Estimated by a model fitted to DFT

formula & case & method & remark & result \\
\hline
monoclinic HfO2 & vacancy left by a missing Hf atom adjacent to the Hf monovacancy & ML-estimated HSE06 & shallow levels aren't counted & position of the -3/-4 level above the VBM 2.26 eV \\
bixbyite In2O3 & single C atom replacing In paired with the H interstitial at nearest-neighbour distance & surrogate HSE06 & shallow levels aren't counted & E(+1/0) − E_VBM 2.53 eV \\